Q: What does ML-HSE give for RaCuO2 [Cmcm]?
A: The refractive index n is 2.05.

Q: What does ML-r2SCAN and r2SCAN+rVV10 give for Na2LaAgCl3F3 [Fm-3m]?
A: The refractive index n is 1.613.

Task: estimate the ML-HSE result for Cu(O2)N [C2221].
Answer: refractive index n 1.97

Q: What does ML-r²SCAN give for βII-Li2ZnSiO4?
A: The refractive index n is 1.69.

Q: What does ML-r2SCAN, of the electrons alone, at long wavelengths give for NaBi3Se5 [P-1]?
A: The refractive index n is 3.60.

Q: What does ML-HSE give for Gd2MgO4 [Fd-3m]?
A: The refractive index n is 1.87.

Q: What does ML-HSE give for TiPN3 [C2/c]?
A: The refractive index n is 2.83.

Q: What does ML-r2SCAN, of the electrons alone, at long wavelengths give for Na2HgGeBr6 [R3]?
A: The refractive index n is 2.10.

Q: What does ML-HSE give for C8H10FeN12 [P-1]?
A: The refractive index n is 1.80.

Q: What does ML-HSE06, on the structure from r2SCAN+U, of the electrons alone, at long wavelengths give for RbCdZrF7 [Cmcm]?
A: The refractive index n is 1.473.

Q: What does ML-r2SCAN and PBEsol+U give for Mn2AlCr3S8 [R-3m]?
A: The refractive index n is 2.94.

Task: estimate the ML-r2SCANh, of the electrons alone, at long wavelengths result for BaTa6O16 [Amm2].
Answer: refractive index n 2.20

Task: estimate the ML-r2SCANh, of the electrons alone, at long wavelengths result for CaTiO3 [R-3c].
Answer: refractive index n 2.29

Task: estimate the ML-HSE result for Mn3In2Ga3O14 [C2/m].
Answer: refractive index n 2.28

Task: estimate the ML-HSE result for Ir4Cr2O9 [P-3c1].
Answer: refractive index n 2.86

Q: What does ML-HSE give for Sm2S3 [Cmc21]?
A: The refractive index n is 2.58.

Task: estimate the ML-r2SCAN and r2SCAN+rVV10 result for CaScCuTe2Se [Cmcm].
Answer: refractive index n 3.18

Task: estimate the ML-HSE06, on the structure from r2SCAN, of the electrons alone, at long wavelengths result for MgRuO3 [Cmcm].
Answer: refractive index n 2.59

Task: estimate the ML-r²SCAN result for orthorhombic GdFeO3.
Answer: refractive index n 2.42

Q: What does ML-HSE give for Bi2AlSbO6 [P21/c]?
A: The refractive index n is 2.47.

Task: estimate the ML-HSE result for Rb2SeOF4 [Cmcm].
Answer: refractive index n 1.481

Q: What does ML-r²SCAN give for Ca2ScTaO6 [P21/c]?
A: The refractive index n is 2.07.

Q: What does ML-HSE give for CaGeS2 [Pmn21]?
A: The refractive index n is 2.91.

Q: What does ML-r2SCAN, of the electrons alone, at long wavelengths give for Ti3NbLu3O13 [R3]?
A: The refractive index n is 2.29.